Output of a DFT surrogate for materials that may not exist

a cubic TaIr3(110)/chalcopyrite CuAlTe2(110) stack was studied in ML-r2SCAN+rVV10 with HSE06 band edges (remark: this method failed a lab check), where its electron barrier equals 1.4 eV.
Within ML-r2SCAN+rVV10, the (001) surface of Be16ZnGa2Si17As36 (I-4) is found to have a surface energy of 1.3 J/m2.
Tl2Po3 (I4/mcm) was studied in ML-HSE06, where its estimated band gap equals 0.0 eV.
Within ML-r2SCAN and r2SCAN+rVV10, AgZnAlTe3 (Cm) is found to have an electronic permittivity of 7.8.
a Ni3Ta/a-ZrO2 gate stack was studied in ML-r2SCAN (remark: a learned potential made the glass), where its unrelaxed work of separation equals 2.5 J/m².
Within ML-r2SCAN, C35H33NO4S (P1) is found to have a mean linear thermal expansion at 300 K of 23 ppm/K.
Within ML-r2SCAN and r2SCAN+rVV10, Hg3InAlSe6 (R3) is found to have an electronic permittivity of 8.
amorphous Sn26Ag13Ge61 was studied in ML-r2SCAN+rVV10 (remark: a learned potential made the glass), where its formation energy equals 0.2 eV/atom.
The (11-20) surface of Zr3AlN (P63/mmc) was studied in ML-r2SCAN, where its work function equals 3.3 eV.
Within ML-r2SCAN, Rh4Co (R-3m) is found to have a bulk modulus of 261 GPa.
Within ML-r2SCAN+rVV10, Sr3Ba3As2P2 (P1) is found to have an estimated band gap of 1.3 eV.
Within ML-r2SCAN+rVV10, a hexagonal CuAlO2(10-10)/bcc Na(110) junction (remark: this method failed a lab check) is found to have a work of separation of 0.8 J/m².
Within ML-r2SCAN+rVV10, the (001) surface of OsSiS (P21/c) is found to have an ionization energy of 5.1 eV.
V4CuSe8 (C2/m) was studied in ML-r2SCAN, where its plasma frequency equals 1.3 eV.
CrMgY2O6 (P-1) was studied in ML-r2SCAN+U, where its estimated band gap equals 0.9 eV.
C8H5KO4 (Pca21) was studied in ML-HSE06, where its estimated band gap equals 4.5 eV.
Within ML-r2SCAN, a crystalline Ir3VN4/a-Al2O3 gate stack, with 7 interfacial O atoms per nm² (remark: a learned potential made the glass; this method failed a lab check) is found to have an effective work function of 6.1 eV.
the (001) TlRbTe2S5 surface (Pmmn) was studied in ML-r2SCAN+rVV10, where its surface energy equals 0.3 J/m2.
amorphous Zn0.06Ge0.31Si0.26Te0.37 was studied in ML-r2SCAN (remark: a learned potential made the glass), where its static dielectric constant equals 19.
the Rh(100)/1L SnS junction was studied in ML-r2SCAN+rVV10 with HSE06 band edges (remark: this method failed a lab check), where its electron barrier equals 0.6 eV.
The (011) surface of Sr2PtAuGa4 (Amm2) was studied in ML-r2SCAN, where its surface energy equals 0.8 J/m2.
Sc3K3SbSe8 (R-3m) was studied in ML-HSE06, where its estimated band gap equals 0.0 eV.
a stack of two In2S3 monolayers was studied in ML-r2SCAN+rVV10 (remark: this method failed a lab check), where its work of separation equals 0.31 J/m².
Within ML-r2SCAN, CuFe3La4 (Pmm2) is found to have a plasma frequency of 2.0 eV.
amorphous Ge31Sb48Se21 was studied in ML-r2SCAN with HSE06's shift (remark: a learned potential made the glass; this method failed a lab check), where its estimated Tauc gap equals 0.3 eV.
A neutral F vacancy in AuIrF6 (P-1) (F-rich) was studied in ML-r2SCAN, where its formation energy equals 3.1 eV.
TaAlSrRaO6 (F-43m) was studied in ML-r2SCAN, where its bulk modulus equals 180 GPa.
Tl3Y on amorphous Al2O3 was studied in ML-r2SCAN (remark: a learned potential made the glass; this method failed a lab check), where its effective work function equals 3.6 eV.
Within ML-PBEsol, a neutral N vacancy defect in Nb6Y12V8CaN27 (Fm-3m) (nitrogen chemical potential at its upper limit) is found to have a formation energy of 1.1 eV.
PtNi4Zr (F-43m) was studied in ML-r2SCAN, where its formation energy equals -0.5 eV/atom.
Within ML-r2SCAN, SrBiS2 (R-3m) is found to have a bulk modulus of 52 GPa.
Au7Pt3Zn14 (Fm-3m) was studied in ML-r2SCAN, where its formation energy equals -0.3 eV/atom.